Sc6Ti3MoO18 (P1, no. 1); ML-DFT-r2SCAN; predicted least direct gap with spin-orbit coupling 2.8 eV
K3Y3GaGe3SbAs (C2/m, no. 12); ML-r2SCAN+rVV10; interband ε2 (2 eV) 9
La2RuIn (P4/mmm); ML-DFT-r2SCAN; volume 27 Å³ per atom
O44H30N4 (P-1, no. 2); ML-r2SCAN+rVV10 shifted to the HSE06 gap; efficiency of an ideal solar cell 0.5 μm thick by direct absorption 2 %
BaTi2Ta2O6 (P-3m1, no. 164); ML-r2SCAN+U; elastic constant (C44) 69 GPa
NiRh6Pt (P4/mmm, no. 123); ML-DFT-r2SCAN; lowest plasma frequency 6.1 eV
Zn13CrCu3P4 (Cm); ML-DFT-r2SCAN; magnetic moment 0.00 μB per atom
KGdO2 (R-3m, no. 166), at T = 300 K; ML-DFT-r2SCAN; lattice thermal conductivity (c) 4 W/(m K)